HfTi4C5 (R-3m) was studied in ML-r2SCAN, where its cohesion energy equals 7.31 eV per atom.